Estimates for ideal, clean interfaces

[ML-estimated r²SCAN+rVV10] Bi₃Se₄(0001) (R3̄m) deposited on Bi₂O₂Se(112) (I4/mmm) (remark: this method failed a lab check: work of separation): work of interfacial separation = 0.31 J/m²
[ML-estimated r²SCAN+rVV10] NbAs(001) (I4₁md) deposited on Mo₂GaC(0001) (P6₃/mmc): work of interfacial separation = 4.98 J/m²
[ML-estimated r²SCAN+rVV10] Cd(0001) on Mo-ended Mo3Si(110) (A15 structure) (remark: this method has passed no lab check, and failed one on pairs that react): work of separation (WoS) = 2.7 J/m²
[ML-estimated r²SCAN+rVV10] YP(100) (Fm3̄m) deposited on Pt(100) (Fm3̄m): work of interfacial separation = 3.27 J/m²
[ML-estimated r²SCAN+rVV10] MoC(101̄0) (P6̄m2) deposited on RbBr(110) (Fm3̄m) (remark: this method failed a lab check: work of separation): work of interfacial separation = 0.41 J/m²
[ML-estimated r²SCAN+rVV10] ZnGeAs₂(110) (I4̄2d) deposited on Cu₂GeSe₃(010) (Cc): work of interfacial separation = 1.44 J/m²
[ML-estimated r²SCAN+rVV10] P4/nmm HfSiS(001) on P4/mmm MnPd(001): work of interfacial separation = 1.63 J/m²
[ML-estimated r²SCAN+rVV10] Pm-3m BaNbO3(100) on I4/m Ga2Te5(121) (remark: this method failed a lab check: work of separation): work of interfacial separation = 1.21 J/m²